The ML-estimated energy of formation of K2RuF6 (P-3m1, #164), for what it's worth, is -2.59 eV per atom. The ML-estimated energy of formation of Te3Hg, for what it's worth, is -0.13 eV per atom. The ML-estimated energy of formation of Ba2Br8Hf, for what it's worth, is -2.36 eV per atom. The ML-estimated energy of formation of Rb3La2Br9, for what it's worth, is -2.20 eV per atom. The ML-estimated energy of formation of PrIS, for what it's worth, is -2.26 eV per atom. The ML-estimated energy of formation of NbCo3, for what it's worth, is -0.18 eV per atom. The ML-estimated energy of formation of In5Os2O12, for what it's worth, is -1.65 eV per atom. The ML-estimated energy of formation of Cs3K(WO4)2, for what it's worth, is -2.19 eV per atom. The ML-estimated energy of formation of TaCo2Si, for what it's worth, is -0.47 eV per atom. The ML-estimated energy of formation of I3LiMg, for what it's worth, is -1.41 eV per atom. The ML-estimated energy of formation of Ni2PtO4, for what it's worth, is -1.12 eV per atom. The ML-estimated energy of formation of KSmP2F10, for what it's worth, is -3.31 eV per atom. The ML-estimated energy of formation of Cu0.94Zn0.06Cr2S4, for what it's worth, is -0.81 eV per atom. The ML-estimated energy of formation of AgIn2O6Ta, for what it's worth, is -2.04 eV per atom. The ML-estimated energy of formation of LiNdF4, for what it's worth, is -4.03 eV per atom. The ML-estimated energy of formation of AsAu, for what it's worth, is -0.08 eV per atom.